Surrogate-model predictions

## CuAu-I ordered As2GaIn (No. 115), F in an interstitial position adjacent to an Al atom occupying an In lattice site (F(i)–Al(In)), ordered alloy phase
ML-HSE06 hybrid DFT results
binding energy E_b (Al(In)^{0} + F(i)^{1-} → (Al(In)–F(i))^{1-}, positive if bound): 0.16 eV

## ceria (cerium(IV) oxide), K in an interstitial position adjacent to H in an interstitial position (K(i)–H(i))
ML-estimated HSE06 hybrid DFT results
binding energy E_b (E_F at midgap, positive if bound): 0.13 eV

## MgO (Fm-3m), Ti on Mg's site next to interstitial C
ML-estimated HSE06 hybrid DFT results
binding energy E_b (Ti(Mg)^{2+} + C(i)^{2+} → (Ti(Mg)–C(i))^{4+}, positive if bound): -1.53 eV

## GaAs (gallium(III) arsenide), Na atom occupying a Ga lattice site adjacent to a Be atom occupying a Ga lattice site (Na(Ga)–Be(Ga))
surrogate HSE06 hybrid DFT results
binding energy E_b (Be(Ga)^{1-} + Na(Ga)^{1-} → (Be(Ga)–Na(Ga))^{2-}, positive if bound): -0.01 eV